* KBi(IO3)3(OH) (space group P-1): ML-r2SCANh low-frequency dielectric constant 13.4